Q: What does ML-r2SCAN+rVV10 with HSE06 band edges give for the MgCl2 (0001) (P-3m1)/HfO2 (001) (P42/nmc) interface?
A: The valence-band offset (MgCl2 minus HfO2) is -0.08 eV.

Q: What does ML-r2SCAN+rVV10 with HSE06 band edges give for the CaMg2N2 (0001) (P-3m1)/GaF3 (01-12) (R-3c) interface?
A: The valence-band offset (CaMg2N2 minus GaF3) is 6.27 eV.

Q: What does ML-r2SCAN+rVV10 with HSE06 band edges give for the MgBr2 (0001) (P-3m1)/BaSnO3 (110) (Pm-3m) interface?
A: The valence-band offset (MgBr2 minus BaSnO3) is -0.30 eV.

Task: estimate the ML-r2SCAN+rVV10 with HSE06 band edges result for I4/mmm Sr4P2O(110) on R-3m AgScO2(0001).
Answer: valence-band offset (Sr4P2O minus AgScO2) 1.73 eV

Q: What does ML-r2SCAN+rVV10 with HSE06 band edges give for the CuCrO2 (11-20) (R-3m)/GaN (110) (F-43m) interface?
A: The valence-band offset (CuCrO2 minus GaN) is 0.67 eV.

Task: estimate the ML-r2SCAN+rVV10 with HSE06 band edges result for R-3c LaAlO3(01-12) on I4mm BaSrTi2O6(110) [perovskite (100)].
Answer: valence-band offset (LaAlO3 minus BaSrTi2O6) 0.50 eV

Q: What does ML-r2SCAN+rVV10 with HSE06 band edges give for the RbTbS2 (10-14) (R-3m)/SnF3 (111) (Fm-3m) interface (remark: 4f levels left out)?
A: The valence-band offset (RbTbS2 minus SnF3) is 1.64 eV.

Q: What does ML-r2SCAN+rVV10 with HSE06 band edges give for the LaAlO3 (01-12) (R-3c)/PbTe (110) (Fm-3m) interface?
A: The valence-band offset (LaAlO3 minus PbTe) is -2.09 eV.

Q: What does ML-r2SCAN+rVV10 with HSE06 band edges give for the Bi2O2Se (112) (I4/mmm)/SrMg2As2 (10-11) (P-3m1) interface?
A: The valence-band offset (Bi2O2Se minus SrMg2As2) is -1.00 eV.

Q: What does ML-r2SCAN+rVV10 with HSE06 band edges give for Fm-3m MnO(100) on Pnma SrHfO3(010)?
A: The valence-band offset (MnO minus SrHfO3) is 1.94 eV.

Task: estimate the ML-r2SCAN+rVV10 with HSE06 band edges result for the Zn3Mo2O9 (001) (P21/m)/SnO (001) (P4/nmm) interface.
Answer: valence-band offset (Zn3Mo2O9 minus SnO) -2.66 eV

Task: estimate the ML-r2SCAN+rVV10 with HSE06 band edges result for the BaO (100) (Fm-3m)/SrBi2Ta2O9 (100) (Cmc21) interface, lattice match 2.
Answer: valence-band offset (BaO minus SrBi2Ta2O9) 1.05 eV

Q: What does ML-r2SCAN+rVV10 with HSE06 band edges give for P3121 BaZnO2(10-10) on Pnma Nd2S3(101) (remark: 4f levels left out)?
A: The valence-band offset (BaZnO2 minus Nd2S3) is -1.40 eV.

Q: What does ML-r2SCAN+rVV10 with HSE06 band edges give for the RbAgO (101) (I4/mmm)/RuIn3 (100) (P42/mnm) interface?
A: The valence-band offset (RbAgO minus RuIn3) is -1.86 eV.

Task: estimate the ML-r2SCAN+rVV10 with HSE06 band edges result for the CaSnO3 (001) (Pnma)/Ca2OTe (001) (P4/nmm) interface.
Answer: valence-band offset (CaSnO3 minus Ca2OTe) -2.82 eV

Task: estimate the ML-r2SCAN+rVV10 with HSE06 band edges result for the La2O3 (0001) (P-3m1)/CuInTe2 (110) (I-42d) interface, lattice match 2.
Answer: valence-band offset (La2O3 minus CuInTe2) -2.30 eV

Task: estimate the ML-r2SCAN+rVV10 with HSE06 band edges result for the CdF2 (110) (Fm-3m)/CuBS2 (101) (I-42d) interface, lattice match 3.
Answer: valence-band offset (CdF2 minus CuBS2) -3.78 eV

Q: What does ML-r2SCAN+rVV10 with HSE06 band edges give for the SrAs (10-10) (P-62m)/GaN (110) (F-43m) interface?
A: The valence-band offset (SrAs minus GaN) is 1.76 eV.

Task: estimate the ML-r2SCAN+rVV10 with HSE06 band edges result for the As2Te3 (001) (C2/m)/ZrO2 (110) (Fm-3m) interface.
Answer: valence-band offset (As2Te3 minus ZrO2) 2.63 eV

Task: estimate the ML-r2SCAN+rVV10 with HSE06 band edges result for the BeS (110) (F-43m)/LiRhO2 (10-14) (R-3m) interface.
Answer: valence-band offset (BeS minus LiRhO2) -0.53 eV

Task: estimate the ML-r2SCAN+rVV10 with HSE06 band edges result for Pnma LaAsTe(001) on P42/mnm GeO2(100).
Answer: valence-band offset (LaAsTe minus GeO2) 3.87 eV

Task: estimate the ML-r2SCAN+rVV10 with HSE06 band edges result for the LaAlO3 (10-14) (R-3c)/TaRuSb (110) (F-43m) interface.
Answer: valence-band offset (LaAlO3 minus TaRuSb) -3.80 eV

Task: estimate the ML-r2SCAN+rVV10 with HSE06 band edges result for the SnS (100) (Pnma)/BeS (110) (F-43m) interface.
Answer: valence-band offset (SnS minus BeS) 2.45 eV

Task: estimate the ML-r2SCAN+rVV10 with HSE06 band edges result for the YN (100) (Fm-3m)/TlErS2 (0001) (R-3m) interface (remark: 4f levels left out).
Answer: valence-band offset (YN minus TlErS2) 0.10 eV

Task: estimate the ML-r2SCAN+rVV10 with HSE06 band edges result for F-43m AlP(100) on Ibam Na3AgO2(011).
Answer: valence-band offset (AlP minus Na3AgO2) 0.33 eV

Task: estimate the ML-r2SCAN+rVV10 with HSE06 band edges result for F-43m CdSe(110) on Fm-3m ZrO2(110).
Answer: valence-band offset (CdSe minus ZrO2) 1.83 eV

Q: What does ML-r2SCAN+rVV10 with HSE06 band edges give for the MgAs4 (100) (P41212)/MoTe2 (0001) (P63/mmc) interface?
A: The valence-band offset (MgAs4 minus MoTe2) is 0.33 eV.

Q: What does ML-r2SCAN+rVV10 with HSE06 band edges give for the SiSe2 (010) (Ibam)/RuTe2 (100) (Pa-3) interface?
A: The valence-band offset (SiSe2 minus RuTe2) is -0.85 eV.

Task: estimate the ML-r2SCAN+rVV10 with HSE06 band edges result for the SrCuAs (0001) (P63/mmc)/Si (111) (Fd-3m) interface.
Answer: valence-band offset (SrCuAs minus Si) 0.62 eV

Q: What does ML-r2SCAN+rVV10 with HSE06 band edges give for the SiS2 (010) (Ibam)/KBiS2 (10-14) (R-3m) interface?
A: The valence-band offset (SiS2 minus KBiS2) is -1.83 eV.

Q: What does ML-r2SCAN+rVV10 with HSE06 band edges give for Pnma SrY2O4(001) on Pnma GeSe(100)?
A: The valence-band offset (SrY2O4 minus GeSe) is -2.62 eV.

Task: estimate the ML-r2SCAN+rVV10 with HSE06 band edges result for the YScO3 (110) (Pnma)/Ba3MgNb2O9 (01-11) (P-3m1) interface.
Answer: valence-band offset (YScO3 minus Ba3MgNb2O9) 0.29 eV